Se<sub>0.89</sub>S<sub>0.06</sub>Ga<sub>0.05</sub> glass by ML-hybrid DFT (HSE06) (remark: a learned potential made the glass) → estimated band gap excluding tail states 2.09 eV
TmFe3Si2 [Pmmn] by ML-DFT (r2SCAN) → incompressibility 131 GPa
AlNSBr<sub>3</sub> [#14] by ML-r2SCAN+rVV10 → electron band mass 15.3 m0
amorphous Si58Al22Y20 oxynitride with 20% N by an ML model of a learned potential → mass density (ρ) 3.19 g cm⁻³
SiSeS [#14], Bi-on-S substitution by ML-hybrid DFT (HSE06) (remark: further charges may be stable) → acceptor ionization energy (0/−) 2.17 eV
intermetallic Sc<sub>3</sub>Ni<sub>2</sub> [#127], (221)-oriented surface by ML-DFT (r2SCAN) → surface energy σ 1.46 J/m^2
ZrRuGe2 [P4/nmm] by ML-DFT (r2SCAN) → incompressibility 155 GPa
AlAsP2S6 [Pbcn] by ML-r2SCAN+rVV10 (remark: without LO-TO splitting) → maximum zone-center phonon frequency (no LO-TO splitting) 626 1/cm
Si<sub>0.72</sub>P<sub>0.18</sub>Ge<sub>0.1</sub>O<sub>2.09</sub> glass by ML-DFT (r2SCAN) (remark: a learned potential made the glass) → static dielectric constant ε<sub>0</sub> 4.15
ordered ZnTe<sub>0.125</sub>Se<sub>0.875</sub> [#216], Al-on-Zn substitution by ML-r2SCAN with HSE06 band edges (remark: further charges may be stable) → (+/0) CTL above the VBM 2.10 eV
orthorhombic Ga10PdTi4Zn [Immm] by ML-DFT (r2SCAN) → estimated E<sub>gap</sub> 0.00 eV
Ti<sub>5</sub>GaAs<sub>2</sub> (titanium gallium arsenide) [#140] by ML-DFT (r2SCAN) → estimated E<sub>gap</sub> 0.00 eV
Ca4GeBi [C2/c] by ML-r2SCAN, quasi-harmonic to first order → mean linear thermal expansion coefficient at 300 K from r2SCAN 17.9 10⁻⁶/K
RhGe on α-Ga2O3(0001) by ML-DFT (r2SCAN) → specific interfacial energy 1.64 J/m^2
Zn2InSe3 [P-3m1] by ML-DFT (r2SCAN) → E<sub>f</sub> -0.62 eV/atom
amorphous Nb<sub>0.7</sub>Ti<sub>0.3</sub>O<sub>2.35</sub> in contact with 4H-SiC by ML-r2SCAN with hybrid band edges (remark: a learned potential made the glass; this method failed a lab check) → conduction-edge offset (Nb<sub>0.7</sub>Ti<sub>0.3</sub>O<sub>2.35</sub> minus 4H-SiC) -0.22 eV